Bi₂CuSbO₆ [P2₁/c, monoclinic], N(O) / ML-r2SCAN with HSE06 band edges (remark: further charges may be stable) / transition level above valence band (0/-1) 0.76 eV